The numbers that follow are not calculations or measurements: all are machine-learned estimates of what the specified method would give. Some random noise has been added.

The ML-r2SCAN meta-GGA value of the solute segregation energy (energy with the dopant at its preferred interface site less that with it in the semiconductor) for the Al0.8Y0.2O1.5/germanium(001) heterointerface hosting an extra aluminum atom between lattice sites (remark: an idealized interface; a learned potential made the glass) is -4.2 eV.
Our ML-r2SCAN+rVV10 estimate of the interfacial work of separation (both surfaces relaxed, impurity retained by the one that binds it more strongly) for indium(101)/Al-terminated aluminum diboride (0001) (aluminium diboride type) with 0.57 ML of fluorine between film and substrate (remark: this method has passed no lab check, and failed one on pairs that react) is 0.7 J m⁻².
Evaluating the E_bind for neutral pair from neutral constituents (positive if bound) for Fe on Ge's site next to Zn on Ge's site in diamond-cubic Ge (Fd-3m) with ML-HSE06 hybrid DFT gives about 0.1 eV.
With ML-r2SCAN meta-GGA, the interfacial work of separation for a layer of gold(001) on a substrate of lithium metasilicate (100) (lithium metasilicate type) with 4.0 atoms/nm² of boron sandwiched between them (remark: not checked against measurements) is 0.4 J m⁻².
We consider the GaSV complex in diamond cubic Si (Fd-3m), for which the ML-HSE06 hybrid DFT total association energy (energy released when the vacancy and all dopants come together, all species neutral) is 4.36 eV.
The E$_{b}$ (neutral pair from neutral constituents, energy released on pairing) obtained with ML-HSE06 hybrid DFT for a Br-on-Ge substitution paired with a N interstitial (Br$_{\mathrm{Ge}}$–N$_{\mathrm{i}}$) in zinc blende SiGe (an ordered alloy) is 2.9 eV.
At the ML-HSE06 hybrid DFT level, the E_bind for neutral pair from neutral constituents (positive = bound) for F on O's site next to Te on O's site in monoclinic ZrO2 (P21/c) is 0.0 eV.
Using ML-r2SCAN meta-GGA, we find that the film-substrate work of separation (including relaxation, with the impurity remaining on the surface where it is more stable) for an interface holding carbon at a coverage of 1.00 ML between lead(111) and niobium monoboride (010) (CrB type) (remark: not checked against measurements) is 0.3 J m⁻².
Entry for tungsten at a site normally held by Te as a nearest neighbour of one iron atom adsorbed on the sheet in 1L-MoTe2 (remark: all defects neutral): ML-HSE06 hybrid DFT defect-defect binding energy = 1.3 eV.
Within the ML-HSE06 hybrid DFT approximation, the complex binding energy (isolated defects minus complex) for neutral pair from neutral constituents for the Fe_Ga–Nᵢ pair in GaSb takes the value about 1.9 eV.
The table lists the ML-r2SCAN meta-GGA interfacial segregation energy (energy at the preferred interface site, taking the semiconductor interior as zero) for cobalt at an interstitial site at the nickel monosilicide/SiGe(110) interface (remark: an idealized interface) as -1.8 eV.
For the Ag_i defect placed at the ErGa3 (relaxed from COD 1525486)-on-germanium(001) interface (remark: an idealized interface), ML-r2SCAN meta-GGA gives the segregation energy as about -2.6 eV.
Going by ML-r2SCAN+rVV10, the work of separation (relaxed separated slabs minus the joined interface, per unit area, with the impurity on its preferred side) for ruthenium aluminide (110) deposited over 0.62 ML of oxygen on zirconia(111) (baddeleyite structure) (remark: this method failed a lab check: a work of adhesion's change between two substrates) should be about 1.7 J m⁻².
Using ML-r2SCAN+rVV10, we find that the relaxed adhesion energy (work per area to split the interface, minimized over which surface keeps the impurity) for an overlayer of osmium(0001) on zinc oxide (10-10) (wurtzite type) with oxygen at an areal density of 9.9 nm^-2 at the buried interface (remark: this method failed a lab check: a work of adhesion's change between two substrates) is about 0.5 J m⁻².
Note that the ML-r2SCAN meta-GGA interfacial segregation energy for a single bismuth atom replacing Si at the interface that SiGe(110) forms with YGa6 (remark: an idealized interface) is -1.0 eV.
Q: What is the ML-HSE06 hybrid DFT binding energy of the complex for neutral defects (energy released on pairing) for a pair made of an Au interstitial defect and a Ga substitutional on Ti in antiferrodistortive SrTiO$_3$? A: 0.5 eV.
